All values below are estimates from a machine-learned model of what the named method would give, not calculations or measurements. Some random noise has been added.

The ML-r²SCAN functional places the minimum segregation energy (interface minus semiconductor interior, at the most favourable site) for a single palladium interstitial at the interface between LaCu2 and SiGe(100) (remark: an idealized interface) at -2.16 eV.
System: a single silver interstitial in the interfacial region of ScGe/Si(110) (remark: an idealized interface); functional: ML-r²SCAN; dopant segregation energy (best interface site relative to the semiconductor interior, negative if the interface is preferred): -2.3 eV.
Note that the ML-r²SCAN segregation energy (minimum dopant energy over interface sites minus its energy within the semiconductor) for the aluminum interstitial at the interface between a-Zr0.7La0.3O1.85 and Si(100) (remark: an idealized interface; a learned potential made the glass) is -3.5 eV.
ML-r²SCAN bulk-to-interface segregation energy for one gold atom in an interstitial position at an interface site in the ScSi/Ge(110) stack (remark: an idealized interface): about -2.6 eV.
The ML-r²SCAN prediction for the dopant segregation energy (best interface site relative to the semiconductor interior, negative if the interface is preferred) of zinc at an interstitial site where ScGe meets Si(110) (remark: an idealized interface) is about -2.04 eV.
Estimated dopant segregation energy (best interface site relative to the semiconductor interior, negative if the interface is preferred) for an extra gold atom between lattice sites at the interface that Si(100) forms with Cr (remark: an idealized interface) (ML-r²SCAN): -3.17 eV.
[ML-r²SCAN] The dopant segregation energy (best interface site relative to the semiconductor interior, negative if the interface is preferred) for interstitial fluorine at the buried interface of Pt-covered Ge(111) (remark: an idealized interface) is -0.4 eV.
Using ML-r²SCAN, we find that the best-site segregation energy for CoSi2 on SiGe(100) with the platinum interstitial at the interface (remark: an idealized interface) is -2.6 eV.
Based on ML-r²SCAN, the dopant segregation energy (best interface site relative to the semiconductor interior, negative if the interface is preferred) for the Sb_Si substitutional defect placed at the Y2In-on-Si(111) interface (remark: an idealized interface) is estimated at -0.7 eV.
